Approximate values: calculated results with some random noise added.

The entry for C dissolved in Ir at 900 K records the approximate r²SCAN free energy of grain boundary segregation as about -1.39 eV.
Result for Os dissolved in Pd at 500 K, approximate r²SCAN level, free energy of grain boundary segregation: about -0.20 eV.
Turning to P dissolved in Cu at 500 K, the approximate r²SCAN free energy of grain boundary segregation amounts to about -0.98 eV.
With the approximate r²SCAN functional, the free energy of grain boundary segregation for In in Ru at 400 K works out to about -0.65 eV.
Our approximate r²SCAN estimate of the free energy of grain boundary segregation for Li dissolved in W at 700 K is about -0.9 eV.
Modelling Ir dissolved in Al at 850 K with approximate r²SCAN, one finds that the free energy of grain boundary segregation is -0.7 eV.
Note on Ag in Ir at 850 K: free energy of grain boundary segregation with approximate r²SCAN is -0.5 eV.
Approximate r²SCAN predicts the free energy of grain boundary segregation for Fe dissolved in Ru at 800 K to be -0.3 eV.
Method: approximate r²SCAN; property: free energy of grain boundary segregation; structure: C dissolved in W at 700 K; value: about -2.80 eV.
Approximate r²SCAN free energy of grain boundary segregation for Y in Mo at 550 K: about -1.63 eV.
Evaluating the free energy of grain boundary segregation for Mo dissolved in Cu at 750 K with approximate r²SCAN gives about -0.3 eV.
The free energy of grain boundary segregation that approximate r²SCAN assigns to Tl dissolved in Ag at 900 K is about -0.3 eV.
According to approximate r²SCAN, the free energy of grain boundary segregation for Li dissolved in Ag at 500 K equals 0.12 eV.
The entry for Sn dissolved in Pt at 700 K records the approximate r²SCAN free energy of grain boundary segregation as about -0.63 eV.
